formula  symmetry  system  theory  remark  transition level above valence band (0/-1) [eV]
RaTiO3  P4mm  V on Ti's site  ML-r²SCAN with HSE06 band edges  further charges may be stable  2.69
BaCuScS3  Cmcm  Na-for-Ba substitution (NaBa)  ML-r²SCAN with HSE06 band edges  further charges may be stable  0.02
CeTh3O8  Pmmm  Th on the O site (ThO)  ML-r²SCAN with HSE06 band edges  further charges may be stable  3.19
C12H20  P-1  missing C atom (VC)  ML-HSE06  further charges may be stable  4.62
ordered Mg0.2Hg0.4Cd0.4Te  Cm  Li-for-Mg substitution (LiMg)  ML-r²SCAN+rVV10 with HSE06 band edges  further charges may be stable  0.01
BaLaNbO5  Pna21  Nb on the Ba site (NbBa)  ML-DD-RSH-CAM  further charges may be stable  5.19
Mg2NF  I41/amd  N on F's site  ML-DD-RSH-CAM  further charges may be stable  1.82
La3GaO6  Cmc21  Ge-for-O substitution (GeO)  ML-HSE06  further charges may be stable  3.45
Sr3Mg2Cu2As4  P-3m1  Sn-for-As substitution (SnAs)  ML-HSE06  further charges may be stable  0.06
defect chalcopyrite ZnAl2Te4  -  Zr-for-Al substitution (ZrAl)  ML-DD-RSH-CAM  further charges may be stable  2.02
Li2NiSiTe2Se2  C2  Te vacancy  ML-DD-RSH-CAM  further charges may be stable  1.84
AgCuHgSiS4  I-4  Sn-for-Si substitution (SnSi)  ML-DD-RSH-CAM  further charges may be stable  2.17
Sn2O(SO4)  P-421c  Ru-for-Sn substitution (RuSn)  ML-r²SCAN with HSE06 band edges  further charges may be stable  2.92
GeIrSe  P21  N on Se's site  ML-r²SCAN with HSE06 band edges  further charges may be stable  0.34
C8H15N5O8  P-1  Si-for-C substitution (SiC)  ML-HSE06  further charges may be stable  3.86
δ-Ga2O3  -  missing O atom (VO)  ML-DD-RSH-CAM  further charges may be stable  5.71
ZnO  F-43m  C on O's site  ML-HSE06  further charges may be stable  2.23
MgAl2O4  Fd-3m  N-for-O substitution (NO)  ML-HSE06  further charges may be stable  2.77
BaCo2  Pnma  Ni on Co's site  ML-r²SCAN with HSE06 band edges  further charges may be stable  0.79
ordered Al2CSe0.5S0.5  I-4  Rh-for-Al substitution (RhAl)  ML-HSE06  further charges may be stable  1.74
Ca(N3)2  Fddd  Si-for-N substitution (SiN)  ML-r²SCAN with HSE06 band edges  further charges may be stable  2.58
YSi3N5  P212121  C on N's site  ML-HSE06  further charges may be stable  1.72
Na2La2Bi2Se7  P-4  missing Na atom (VNa)  ML-HSE06  further charges may be stable  0.03
columbite-type MgNb2O6  -  N-for-O substitution (NO)  ML-HSE06  further charges may be stable  2.04